Rough figures, taken from calculations and perturbed at random

approximate hybrid DFT (HSE06) run on zinc-blende SiGe (F-43m), As on Si's site next to C on Si's site, an ordered alloy (remark: C_Si(0) can rearrange into a lower defect) finished: pairing energy for neutral pair from neutral constituents (> 0 is attractive) = 0.44 eV
approximate hybrid DFT (HSE06) run on gallium monoarsenide (F-43m, no. 216), gallium-vacancy-assisted migration of gallium-site iron, zinc-blende, -3 charge state, unpaired electrons: 5 finished: migration barrier in all three dimensions = 2.15 eV
approximate hybrid DFT (HSE06) run on β-Ga2O3 (C2/m), S on O's site next to interstitial Ga (remark: S_O–Ga_i(+3) may not be converged) finished: (+3/+1) CTL above the VBM = 3.34 eV
approximate hybrid DFT (HSE06) run on hafnium zirconate (Pc, no. 7), Ti(Hf)–Y(Zr) center, an ordered alloy (remark: the host may rearrange around Ti_Hf–Y_Zr(+1)) finished: (+1/0) CTL below the CBM = 5.47 eV
approximate hybrid DFT (HSE06) run on w-aluminium nitride, Hf(Al)–Si(Al) center finished: pairing energy for Hf(Al) (q = 0) + Si(Al) (q = +1) ⇌ (Hf(Al)–Si(Al)) (q = +1) (> 0 is attractive) = 0.1 eV
approximate hybrid DFT (HSE06) run on m-zirconium(IV) oxide, Ta(Zr)–Y(Zr) center finished: (+1/0) CTL above the VBM = 0.34 eV
approximate hybrid DFT (HSE06) run on HfSiO4 (I41/amd), Si on Hf's site next to Ti on Hf's site finished: pairing energy for neutral pair from neutral constituents (> 0 is attractive) = 0.03 eV
approximate hybrid DFT (HSE06) run on monoclinic HfO2 (P21/c), La on Hf's site next to Si on Hf's site finished: pairing energy for La(Hf) (q = -1) + Si(Hf) (q = 0) ⇌ (La(Hf)–Si(Hf)) (q = -1) (> 0 is attractive) = 0.24 eV
approximate hybrid DFT (HSE06) run on 4H-carborundum, Mg(Si)–Mg(Si) center (remark: Mg_Si–Mg_Si can rearrange into a lower defect) finished: (−1/−2) CTL above the VBM = 1.61 eV
approximate hybrid DFT (HSE06) run on beta-trisilicon tetranitride (P63/m, no. 176), Ge(Si)–V(N) center finished: (−1/−2) CTL above the VBM = 4.59 eV
approximate hybrid DFT (HSE06) run on wurtzite GaN (P63mc), B on Ga's site next to Li on Ga's site (remark: the host may rearrange around B_Ga–Li_Ga(+2)) finished: pairing energy for B(Ga) (q = +1) + Li(Ga) (q = +1) ⇌ (B(Ga)–Li(Ga)) (q = +2) (> 0 is attractive) = 0.7 eV
approximate hybrid DFT (HSE06) run on quartz (silicon(IV) oxide) (P3221, no. 154), C(O)–Sn(Si) center (remark: C_O–Sn_Si(+3) may not be converged) finished: pairing energy for C(O) (q = +2) + Sn(Si) (q = 0) + h⁺ ⇌ (C(O)–Sn(Si)) (q = +3) (> 0 is attractive) = 2.38 eV
approximate hybrid DFT (HSE06) run on carbon (Fd-3m, no. 227), Be(C)–Si(C) center finished: pairing energy for neutral pair from neutral constituents (> 0 is attractive) = 3.31 eV
approximate hybrid DFT (HSE06) run on h-boron nitride (P63/mmc, no. 194), N(B)–H(i) center finished: pairing energy for EF = Ev + Eg/2 (> 0 is attractive) = 1.57 eV
approximate hybrid DFT (HSE06) run on rutile (titanium(IV) oxide), V(O)–V(Ti) center (remark: sensitive to the host's soft mode; the host may rearrange around v_O–v_Ti(+1); the host may rearrange around v_Ti(-1)) finished: pairing energy for V(O) (q = +2) + V(Ti) (q = -1) ⇌ (V(O)–V(Ti)) (q = +1) (> 0 is attractive) = 1.17 eV
approximate DFT (r2SCAN) run on nickel disilicide (Fm-3m, no. 225), nickel-vacancy-assisted migration of nickel-site cobalt, fluorite-type (remark: The final single points moved r2SCAN's barrier by +0.30 eV, so it depends on the k-points, or on which electronic state a run finds; In r2SCAN the search met a form with two or more host atoms on other elements' sites, 2.0 eV under the path's top; The r2SCAN search in 96 sites also met a path whose top is at only about 3.0 eV) finished: migration barrier in all three dimensions = 4.05 eV
approximate hybrid DFT (HSE06) run on hexagonal lanthanum sesquioxide, Zr(La)–H(i) center finished: pairing energy for Zr(La) (q = -1) + H(i) (q = -1) ⇌ (Zr(La)–H(i)) (q = -2) (> 0 is attractive) = 0.08 eV
approximate hybrid DFT (HSE06) run on germanium-I, S(Ge)–H(i) center finished: pairing energy for neutral pair from neutral constituents (> 0 is attractive) = 1.83 eV
approximate hybrid DFT (HSE06) run on α-aluminum(III) oxide, Hf(Al)–Zn(Al) center finished: (+2/+1) CTL above the VBM = 0.92 eV
approximate DFT (r2SCAN) run on ZnO (P63mc), vanadium migration by the interstitial mechanism, wurtzite, charge +2, unpaired electrons: 3 (remark: In r2SCAN a form with the displaced host atom further from the guest, or the host further rearranged, lies up to 0.2 eV below the lowest compact form; At the lowest form or the saddle a carrier is only weakly bound, and spreads over much of the supercell) finished: migration energy for two-dimensional diffusion in the (0 0 1) plane = 1.03 eV
approximate hybrid DFT (HSE06) run on rhombohedral LaAlO3 (R-3c), vacancy of Al next to interstitial H (remark: the host may rearrange around v_Al–H_i(0)) finished: (0/−2) CTL above the VBM = 0.61 eV
approximate hybrid DFT (HSE06) run on zircon (ZrSiO4), F(O)–V(O) center finished: (−1/−2) CTL below the CBM = 0.59 eV
approximate hybrid DFT (HSE06) run on rutile tin(IV) oxide, N(O)–Ta(Sn) center finished: pairing energy for N(O) (q = -1) + Ta(Sn) (q = +1) ⇌ (N(O)–Ta(Sn)) (q = 0) (> 0 is attractive) = 1.08 eV
approximate hybrid DFT (HSE06) run on InGaZnO4 (P2/m), vacancy of O next to interstitial H, an ordered alloy finished: pairing energy for neutral pair from neutral constituents (> 0 is attractive) = 1.48 eV
approximate hybrid DFT (HSE06) run on zinc-blende ZnSe (F-43m), Li on Zn's site next to interstitial H finished: (0/−2) CTL above the VBM = 2.47 eV
approximate hybrid DFT (HSE06) run on MgO (Fm-3m), vacancy of Mg next to a vacancy of O finished: pairing energy for V(Mg) (q = -2) + V(O) (q = 0) ⇌ (V(Mg)–V(O)) (q = -2) (> 0 is attractive) = 0.19 eV
approximate hybrid DFT (HSE06) run on bixbyite diindium trioxide, V(In)–H(i) center (remark: the host may rearrange around v_In–H_i(+1)) finished: (+1/−2) CTL above the VBM = 1.7 eV
approximate hybrid DFT (HSE06) run on bixbyite yttrium sesquioxide, Zr(Y)–Zr(Y) center finished: pairing energy for EF = Ev + Eg/2 (> 0 is attractive) = -0.62 eV
approximate hybrid DFT (HSE06) run on alpha-tin(II) oxide, F(O)–V(O) center finished: pairing energy for EF = Ev + Eg/2 (> 0 is attractive) = 0.01 eV
approximate hybrid DFT (HSE06) run on quartz-type germanium(IV) oxide, F(O)–Hf(Ge) center finished: pairing energy for neutral pair from neutral constituents (> 0 is attractive) = 0.35 eV
approximate hybrid DFT (HSE06) run on CuAu-I ordered InGaAs2 (P-4m2), C on As's site next to C on As's site, an ordered alloy finished: pairing energy for n-type limit, EF = Ec (> 0 is attractive) = 0.04 eV
approximate hybrid DFT (HSE06) run on indium monophosphide (F-43m, no. 216), indium-vacancy-assisted migration of indium-site boron, zinc-blende, -3 charge state finished: migration barrier in all three dimensions = 2.99 eV